A fitted model's guesses for known or invented materials (not simulated directly):

ML-PBEsol + SOC run on Ba1 Cu1 Sb3 [R3̄] finished: electron-phonon resistivity at 300 K = 71 uOhm cm
ML-r²SCAN+rVV10 run on amorphous Te-Sb-Ge-Se (37 at.% Sb, 11 at.% Ge and 7 at.% Se, balance Te) (remark: a learned potential made the glass) finished: E_form = 0.01 eV atom⁻¹